Q: What does ML-r²SCAN+U+rVV10 give for Ag2MnCl4 (R3m)?
A: The hole effective mass m<sub>p</sub>* is 2.86 mₑ.

Q: What does ML-HSE06 + SOC give for Cd0.6875Mg0.3125Se/In0.5625Al0.4375Sb on Zn0.5Mg0.5Te(110) (remark: this method failed a lab check)?
A: The CBO (In<sub>0.5625</sub>Al<sub>0.4375</sub>Sb relative to Cd<sub>0.6875</sub>Mg<sub>0.3125</sub>Se) is 0.81 eV.

Q: What does ML-r2SCAN give for RaMg<sub>2</sub>O<sub>3</sub> (011) (Immm)?
A: The valence band maximum below the vacuum level is 3.28 eV.

Task: estimate the ML-r2SCAN result for the Ir_Mo + Mo_Ir antisite pair in MoIr (Cmmm) (charge: 0).
Answer: ΔE for site exchange of a nearby atom pair 1.45 eV

Task: estimate the ML model of the study of a defect (r²SCAN+rVV10, against HSE06's band edges) result for interstitial Al in Bi2Te3 (C2/m) (remark: further charges may be stable).
Answer: ΔE<sub>f</sub> of the defect at midgap under optimal growth conditions for its formation 0.80 eV

Q: What does ML-r²SCAN+rVV10 with HSE06 band edges give for Al(111) on top of α-cristobalite-type SiO<sub>2</sub>(111)?
A: The electron injection barrier is 4.07 eV.

Q: What does ML-r2SCAN give for Sr<sub>2</sub>As<sub>2</sub>O<sub>7</sub> (110) (P2<sub>1</sub>/c)?
A: The valence band maximum below the vacuum level is 6.54 eV.

Task: estimate the ML-r2SCAN result for TiS on top of Si(001).
Answer: interface energy per unit area 1.35 J m-2

Q: What does ML-r2SCAN give for Si<sub>0.87</sub>Al<sub>0.13</sub>O<sub>1.22</sub>N<sub>0.48</sub> glass (remark: a learned potential made the glass)?
A: The estimated band gap including tail states is 3.94 eV.

Task: estimate the ML-r²SCAN+rVV10 result for bilayer Hf3Te2 (remark: this method failed a lab check).
Answer: interlayer separation energy 0.459 J m-2

Q: What does ML-r²SCAN+rVV10 give for CrSbS<sub>3</sub> (101) (Pnma) (from the bulk band edges)?
A: The valence band maximum below the vacuum level is 5.16 eV.

Task: estimate the ML model of a dielectric-dependent hybrid + SOC result for the PbTi<sub>0.25</sub>Ge<sub>0.75</sub>O<sub>3</sub>/Sr<sub>0.5</sub>Ca<sub>0.5</sub>Sn<sub>0.25</sub>Ti<sub>0.75</sub>O<sub>3</sub> heterojunction, pseudomorphic on SrTiO<sub>3</sub>(001) (remark: this method failed a lab check).
Answer: CBO (Sr<sub>0.5</sub>Ca<sub>0.5</sub>Sn<sub>0.25</sub>Ti<sub>0.75</sub>O<sub>3</sub> relative to PbTi<sub>0.25</sub>Ge<sub>0.75</sub>O<sub>3</sub>) 0.25 eV

Task: estimate the ML-r²SCAN+rVV10 with HSE06 band edges result for a rhombohedral B<sub>6</sub>P(10-11)/cubic GaAs(110) stack.
Answer: VBO (B<sub>6</sub>P relative to GaAs) -1.00 eV

Q: What does ML-r2SCAN give for Hf<sub>3</sub>Rh<sub>4</sub>Sb<sub>4</sub> (I-42m)?
A: The effective mass of electrons is 0.78 mₑ.

Q: What does ML-r²SCAN+rVV10 give for CsRbAu<sub>2</sub>Br<sub>2</sub>Cl<sub>4</sub> (I4/mmm)?
A: The formation energy is -1.18 eV/atom.

Task: estimate the ML-r2SCAN result for a crystalline Zr<sub>3</sub>TiN<sub>4</sub> gate on a-ZrO<sub>2</sub>, with 2 interfacial O atoms per nm² (remark: a learned potential made the glass).
Answer: unrelaxed work of adhesion 4.26 J m-2